These notes report only estimates from a machine-learned model of what the named methods would give, not calculations or measurements. Some random noise has been added.

In the case of an interface between BaSi6 and Si(001) containing the Cl interstitial (remark: an idealized interface), the interfacial segregation energy (energy at the preferred interface site, taking the semiconductor interior as zero) from ML-r2SCAN is about -5.67 eV.
The short answer is that the ML-r2SCAN interface segregation energy (referenced to the dopant inside the semiconductor, negative if the best interface site attracts it) for a substitutional P atom at the interface of HfGe2 on Si(110) (remark: an idealized interface) is -1.6 eV.
For a system consisting of substitutional Te at the buried interface of V3Ge-covered Si(111) (remark: an idealized interface), the ML-r2SCAN interfacial segregation energy (energy at the preferred interface site, taking the semiconductor interior as zero) is -0.98 eV.
Next is a single Ru interstitial sitting between the WSi2 film and the SiGe(001) surface (remark: an idealized interface), where ML-r2SCAN puts the segregation energy (negative when the best interface site is more stable than a site inside the semiconductor) at -2.3 eV.
Based on ML-r2SCAN, the dopant segregation energy (best interface site relative to the semiconductor interior, negative if the interface is preferred) for a single Pt interstitial at the SiGe(001) face beneath a layer of RhO2 (remark: an idealized interface) is estimated at -2.1 eV.
Note that the ML-r2SCAN minimum segregation energy (interface minus semiconductor interior, at the most favourable site) for the Mg_Ge substitutional defect at the BaSi (relaxed from COD 2311051)/Ge(111) interface (remark: an idealized interface) is -1.3 eV.
When a substitutional As atom at the junction of Mo2C and Si(110) (remark: an idealized interface) is treated with ML-r2SCAN, the dopant segregation energy is about -0.9 eV.
Property: best-site segregation energy (interface minus semiconductor interior); system: Te occupying one Ge site at the boundary between Ge(111) and a film of C49-TiSi2 (C49) (remark: an idealized interface); ML-r2SCAN value: -2.85 eV.
The short answer is that the ML-r2SCAN segregation energy for substitutional Sb placed at the Hf5Ge3-on-Si(001) interface (remark: an idealized interface) is about -0.6 eV.
According to ML-r2SCAN, the interface segregation energy for an extra Ni atom between lattice sites at the Si(110) face beneath a layer of Hf2Au (remark: an idealized interface) equals -1.9 eV.
Modelling the PdGe/Si(001) heterointerface hosting the As-on-Si substitution (remark: an idealized interface) with ML-r2SCAN, one finds that the bulk-to-interface transfer energy (dopant energy at the best interface site minus that in the semiconductor) is -1.03 eV.
The ML-r2SCAN segregation energy (minimum dopant energy over interface sites minus its energy within the semiconductor) for Sb at a site normally held by Si at an interface site in the VGe2 (CrSi2 type)/Si(110) stack (remark: an idealized interface) is about -0.92 eV.
For the solute segregation energy (energy with the dopant at its preferred interface site less that with it in the semiconductor) of an interstitial N atom at the boundary between Si(001) and a film of Nb (bcc) (remark: an idealized interface), ML-r2SCAN yields -2.8 eV.
Using ML-r2SCAN, we find that the dopant segregation energy (positive if the dopant prefers the semiconductor interior to every interface site) for substitutional B on the Si site at the interface between Tm and SiGe(001) (remark: an idealized interface) is -0.9 eV.
Density functional theory with ML-r2SCAN puts the interfacial dopant segregation energy for an extra Hf atom between lattice sites at the interface that Si(001) forms with PtGe (remark: an idealized interface) at about -3.17 eV.
The entry for substitutional Zn placed at the ZrGe2-on-SiGe(110) interface (remark: an idealized interface) records the ML-r2SCAN bulk-to-interface transfer energy (dopant energy at the best interface site minus that in the semiconductor) as -0.7 eV.
